A fitted model's guesses for known or invented materials (not first-principles results)

LiYZnP2 (P3m1, #156) by ML-r2SCAN with spin–orbit coupling → magnitude of the valence-band spin splitting 0.00 meV
SrY3Ga8 (P3m1, #156) by ML-DFT-r2SCAN → CIE L* 79.9
ordered Sn0.25Ge0.25Si0.5 (I-42d, #122) by ML-DFT-r2SCAN → highest electromechanical coupling k² in the thickness-shear mode 0.1 %
RbMoS3Br (P21/m) by ML-r2SCAN shifted to the HSE06 gap → optical absorption edge at 1 μm⁻¹ (direct transitions only) 2.00 eV